Values estimated by a neural network (not first-principles results).

[ML-r2SCAN meta-GGA] amorphous 99SiO2–1Ta2O5 (mol%) (remark: a learned potential made the glass): static relative permittivity εr = 3.83
[ML-r2SCAN meta-GGA] bcc Ta, dilute W dopant: impurity solution energy relative to its pure element = -0.17 eV
[ML-r2SCAN meta-GGA] Nb3Sr4O10 in P2_1/c: bulk modulus B = 162 GPa
[ML-r2SCAN+rVV10] As in R-3m, dilute Ga dopant: impurity solution energy relative to its pure element = 0.13 eV
[ML-r2SCAN meta-GGA] Ca5Ge3 on Si(001), with segregated C: specific interfacial energy = 0.34 J/m^2
[ML-r2SCAN+rVV10] single-layer PdS2 on a Ti3C2Cl2 electrode: unrelaxed work of separation W_sep = 0.25 J/m^2
[ML-r2SCAN+rVV10] GeSe (100) on IrP3 (100) (remark: this method failed a lab check): ideal work of separation = 0.86 J/m^2
[ML-r2SCAN+rVV10] MgTe in Fm-3m, (100)-oriented surface: VBM depth below vacuum = 5.12 eV
[ML-r2SCAN meta-GGA] ZrScMgLaO6 in R3: bulk modulus B = 158 GPa
[ML-r2SCAN+rVV10 with HSE06 band edges] BaSO4 (001)–Pt3Sn (111) interface: ΦBn = 4.65 eV
[ML-HSE06 hybrid DFT] Pd3Ag2S in P4132: predicted VBM–CBM gap = 0.00 eV
[an ML model of a dielectric-dependent hybrid+SOC] YScO3/PbZr0.5Sn0.5O3 on SrTiO3(001) (remark: this method failed a lab check): valence band offset ΔEv (positive if lower in PbZr0.5Sn0.5O3) = -0.66 eV
[ML-r2SCAN meta-GGA] Rh5CoSm in P4/mmm: bulk modulus B = 181 GPa
[ML-r2SCAN+rVV10 with HSE06 band edges] InBi (001)/Cd2GeAs4 (100) contact (remark: this method failed a lab check): ΦBn = 0.60 eV
[ML-DD-RSH-CAM] Nd3NaGeS7 in P6_3, S vacancy (remark: further charges may be stable; 4f levels left out): (+/0) defect level above the top of the valence band = 1.57 eV
[ML-DD-RSH-CAM] Ca5BaTe6 in C2/m, Ba-site K (remark: further charges may be stable): (0/-) defect level above the top of the valence band = 0.10 eV
[ML-r2SCAN meta-GGA] Ga7Ta in P4/mmm, neutral Ga vacancy, Ga-rich conditions: E_form = -0.18 eV
[ML-r2SCAN meta-GGA] Ga5ZnCo6 in P-3m1: predicted VBM–CBM gap = 0.00 eV
[ML-r2SCAN meta-GGA] Ga2Cu2Pa in P4/nmm, neutral Pa vacancy, Pa-rich conditions: E_form = 3.30 eV
[ML-optB86b-vdW] Ba6Si4Sb2Te2S in P-1: predicted VBM–CBM gap = 0.77 eV
[ML-r2SCAN+rVV10 with HSE06 band edges] LiYF4 (112)–Ag (111) interface: ΦBn = 4.11 eV
[ML-r2SCAN+rVV10 with HSE06 band edges] Fm-3m RbBr(100) on P-3m1 Mg3Sb2(0001), fit 2: valence band offset ΔEv (positive if lower in Mg3Sb2) = -4.22 eV
[ML-r2SCAN meta-GGA] Lu6N2Te3S in C2/m: rigidity modulus = 60 GPa
[ML-r2SCAN+D3] amorphous Sb44Ge11As8Te31Se6 (remark: a learned potential made the glass): energy of formation = 0.02 eV atom⁻¹
[ML-r2SCAN meta-GGA] Ga3SiNiSn3Pd8 in Cmcm: enthalpy of formation = -0.49 eV atom⁻¹
[ML-r2SCAN+rVV10] B-terminated ScB2 (11−21)–TiN (001) interface (remark: this method failed a lab check): ideal work of separation = 2.36 J/m^2
[ML-r2SCAN meta-GGA] Rb2B3Sb3Se10 in Pmn21: high-frequency dielectric constant ε∞ (r2SCAN) = 6.85
[ML-r2SCAN meta-GGA] Li6Tm2Si5Ru2Rh3 in Pm-3m, (100) surface: surface energy σ = 1.22 J/m^2
[ML-r2SCAN meta-GGA] Cu8Ti3Zr4Y6N2 in P-3m1, (01-14)-oriented surface: surface energy σ = 1.57 J/m^2
[ML-r2SCAN+rVV10] Pb3GeS4 in Pmn2_1, (010)-oriented surface: VBM depth below vacuum = 4.67 eV
[ML-HSE06 hybrid DFT] CuCo4CdMn11O32 in P-1: optical permittivity ε_opt = 6.24
[ML-r2SCAN meta-GGA] PbGe4O12 in Im-3m: electron-phonon resistivity at 300 K = 40.6 μΩ·cm